Values estimated by a neural network for real and hypothetical materials (not simulated directly)

PtMg2BaGe (space group I4mm); ML-DFT-r2SCAN; imaginary part of the interband dielectric function at 1 eV: 15.0
Rh8Sn3Ni4Sc2La4 (space group I-4m2); ML-DFT-r2SCAN; imaginary part of the interband dielectric function at 1 eV: 36.3
NbRhGa2 (space group P4/mmm); ML-DFT-r2SCAN; imaginary part of the interband dielectric function at 1 eV: 34.1
Sr2Sc2Sn2O (space group I4/mmm); ML-DFT-r2SCAN; imaginary part of the interband dielectric function at 1 eV: 14.0
Sn2Ag12InLa3 (space group P-6m2); ML-DFT-r2SCAN; imaginary part of the interband dielectric function at 1 eV: 41.2
CuHfCdS4 (space group Imma); ML-DFT-r2SCAN; imaginary part of the interband dielectric function at 1 eV: 4.05
BiCoTe (space group Pmn2_1); ML-DFT-r2SCAN; imaginary part of the interband dielectric function at 1 eV: 17.8
Ni5Ga3Zn10NbCa12 (space group C2/m); ML-DFT-r2SCAN; imaginary part of the interband dielectric function at 1 eV: 36.3
Pd2Ir (space group Pnma); ML-DFT-r2SCAN; imaginary part of the interband dielectric function at 1 eV: 82
Mn15Al4Ga2Ge2 (space group C2/m); ML-DFT-r2SCAN; imaginary part of the interband dielectric function at 1 eV: 34.7
Hf2Fe2Si2Ni7Pt2 (space group F-43m); ML-DFT-r2SCAN; imaginary part of the interband dielectric function at 1 eV: 39.2
Hf2Cu2Pd2VMg (space group P-4m2); ML-DFT-r2SCAN; imaginary part of the interband dielectric function at 1 eV: 39.0
Hf2KGeTe2 (space group P-3m1); ML-r2SCAN+rVV10; imaginary part of the interband dielectric function at 1 eV: 4.05
Nb5Se2 (space group I4/mmm); ML-r2SCAN+rVV10; imaginary part of the interband dielectric function at 1 eV: 39.3
CdRhSrN (space group P4/nmm); ML-DFT-r2SCAN; imaginary part of the interband dielectric function at 1 eV: 21.9
Sr2GaAl (space group Amm2); ML-r2SCAN+rVV10; imaginary part of the interband dielectric function at 1 eV: 16.1
WPt2Cu6La15 (space group R3m); ML-DFT-r2SCAN; imaginary part of the interband dielectric function at 1 eV: 47.1
Pd2Ca2As (space group Immm); ML-DFT-r2SCAN; imaginary part of the interband dielectric function at 1 eV: 7.9
RuPd4AgThCa (space group P-3m1); ML-DFT-r2SCAN; imaginary part of the interband dielectric function at 1 eV: 33.6
Y3Zr3MoRh2 (space group C2/m); ML-DFT-r2SCAN; imaginary part of the interband dielectric function at 1 eV: 37.9
AlScSi (space group P4/nmm); ML-DFT-r2SCAN; imaginary part of the interband dielectric function at 1 eV: 27.4
Sr2V4ZnGa3 (space group P-4m2); ML-DFT-r2SCAN; imaginary part of the interband dielectric function at 1 eV: 25.0
Al10Os2La (space group Cmcm); ML-DFT-r2SCAN; imaginary part of the interband dielectric function at 1 eV: 27.1
Ir2RuCo2 (space group P-3m1); ML-DFT-r2SCAN; imaginary part of the interband dielectric function at 1 eV: 78